Estimated by a model fitted to DFT

When P42/mnm RuO2(100) on P-6m2 MoP(10-10) is calculated with surrogate r2SCAN+rVV10, the W_sep is 2.2 J/m².
We ran surrogate r2SCAN+rVV10 on TaB(010) on a CaMg2N2(10-11) substrate (remark: this method failed a lab check: work of separation) and found that its W_sep is 1.9 J/m².
When SrPd2(111) on a Co2FeGa(100) substrate is calculated with surrogate r2SCAN+rVV10, the W_sep is 2.4 J/m².
We ran surrogate r2SCAN+rVV10 on Pnma Cr3C(010) on P-3m1 Ni2In3(0001) and found that its W_sep is 3.6 J/m².
We ran surrogate r2SCAN+rVV10 on TiRe(100) on a SiC(110) [F-43m] substrate (remark: this method failed a lab check: work of separation) and found that its W_sep is 5.1 J/m².
We ran surrogate r2SCAN+rVV10 on LaPd3(110) on a RbSmS2(10-14) substrate (remark: this method failed a lab check: work of separation) and found that its W_sep is 1.5 J/m².
When NiSi2(110) on a CuInS2(110) substrate is calculated with surrogate r2SCAN+rVV10 (remark: this method failed a lab check: work of separation), the W_sep is 1.3 J/m².
We ran surrogate r2SCAN+rVV10 on Ir(001) bonded to Mo-terminated CuAl2-structured Mo2B(001) (remark: this method has passed no lab check, and failed one on pairs that react) and found that its W_sep is 6.3 J/m².
When W5Si3(101) on a PrCd(111) substrate is calculated with surrogate r2SCAN+rVV10, the W_sep is 3.1 J/m².
When P42/mnm ZnF2(110) on Fm-3m Ar(100) is calculated with surrogate r2SCAN+rVV10, the W_sep is 0.1 J/m².
We ran surrogate r2SCAN+rVV10 on Cmcm YGe(111) on Cmcm BaPd(010) and found that its W_sep is 1 J/m².
We ran surrogate r2SCAN+rVV10 on SrPd5(11-21) on a HfH2(101) substrate and found that its W_sep is 2.9 J/m².
When LaSn3(100) on a Lu2Si2O7(010) substrate is calculated with surrogate r2SCAN+rVV10 (remark: this method failed a lab check: work of separation), the W_sep is 1.2 J/m².
When Li(110) on a Nb2B3(010) substrate is calculated with surrogate r2SCAN+rVV10, the W_sep is 2.1 J/m².
We ran surrogate r2SCAN+rVV10 on BAs(110) on a Bi2Al4O9(100) substrate and found that its W_sep is 0.5 J/m².
When P63/mmc Ta3AlC2(0001) on Cmmm BiTi8O7(010) is calculated with surrogate r2SCAN+rVV10, the W_sep is 3.6 J/m².